At the ML-HSE06 with spin–orbit coupling level, the interface of Si₀.₇₅Ge₀.₂₅ with Si₀.₈₇₅Ge₀.₁₂₅ grown on Ge(110) (remark: this method failed a lab check) shows a conduction band offset ΔE_c (positive if lower in Si₀.₇₅Ge₀.₂₅) of -0.08 eV. According to ML-r²SCAN, a-Se₃₆In₃₂Ge₂₁Sb₁₁ (remark: a learned potential made the glass) has a static relative permittivity of 28.1.